Machine-learning estimates, not calculations

1. beta-Si3N4, Mn_Si–H_i: ML-HSE06 binding energy (positive if they attract) (Mn_Si(-1) + H_i(+1) → Mn_Si–H_i(0)) 1.33 eV
2. w-AlN, Mn_Al–C_i: surrogate HSE06 (remark: shallow levels aren't counted) transition level above valence band (+1/0) 2.11 eV
3. bixbyite In2O3 in Ia-3, F on O's site next to Te on O's site: ML-predicted HSE06 (remark: shallow levels aren't counted) transition level above valence band (+3/+1) 1 eV
4. SiC in F-43m, Cr migration by the vacancy mechanism, 3C, on Si's site, paired with a vacancy of Si, charge -2: ML-estimated HSE06 migration barrier 4.34 eV